Predictions of a model fitted to DFT for real and hypothetical materials (not first-principles results)

Task: estimate the ML-r2SCAN+rVV10 result for a two-layer PdS$_2$ slab (remark: this method failed a lab check).
Answer: work of adhesion 0.400 J m⁻²